Neural-network predictions (not simulated directly).

Calculations on a Mg-site vacancy (VMg) in Mg3MoN4 (P-3m1) with ML-r²SCAN with HSE06 band edges (remark: further charges may be stable) yield a transition level ε(0/-) measured from the VBM of 0.60 eV.
Calculations on Se at the N position (SeN) in Cu(C4H4N2)(SCN) (P21) with ML-DD-RSH-CAM (remark: further charges may be stable) yield a transition level ε(0/-) measured from the VBM of 2.63 eV.
Calculations on Al at the Si position (AlSi) in zircon-type ZrSiO4 with ML-DFT (r2SCAN) (remark: further charges may be stable) yield a transition level ε(0/-) measured from the VBM of 0.88 eV.
With ML-hybrid DFT (HSE06), we obtain for P on Si's site in Ti2Pt2SnSi (Pm) (remark: further charges may be stable) a transition level ε(0/-) measured from the VBM of 1.40 eV.
With ML-r²SCAN with HSE06 band edges, we obtain for C at the O position (CO) in β-AgAlO2 (remark: further charges may be stable) a transition level ε(0/-) measured from the VBM of 2.14 eV.
With ML-DD-RSH-CAM, we obtain for Pt at the Mg position (PtMg) in Ba2Mg(BO3)2 (R-3m) (remark: further charges may be stable) a transition level ε(0/-) measured from the VBM of 6.26 eV.
With ML-hybrid DFT (HSE06), we obtain for C at the P position (CP) in Zn2Si2As3P (C2) (remark: further charges may be stable) a transition level ε(0/-) measured from the VBM of 0.03 eV.
Calculations on an As self-interstitial (As_i) in BaSnAs2 (C2/c) with ML-r²SCAN with HSE06 band edges (remark: further charges may be stable) yield a transition level ε(0/-) measured from the VBM of 0.71 eV.
Calculations on K vacancy in Cs8K16Pb3O18 (R-3) with ML-hybrid DFT (HSE06) (remark: further charges may be stable) yield a transition level ε(0/-) measured from the VBM of 0.79 eV.
Calculations on N on S's site in La2Tm2Se3S3 (C2) with ML-r²SCAN+rVV10 with HSE06 band edges (remark: further charges may be stable; 4f levels left out) yield a transition level ε(0/-) measured from the VBM of 0.17 eV.
With ML-r²SCAN with HSE06 band edges, we obtain for Li at the Be position (LiBe) in Be2Si2AsP3 (C2) (remark: further charges may be stable) a transition level ε(0/-) measured from the VBM of 0.08 eV.
Calculations on Zn on Si's site in BaSi4O9 (P321) with ML-hybrid DFT (HSE06) (remark: further charges may be stable) yield a transition level ε(0/-) measured from the VBM of 1.17 eV.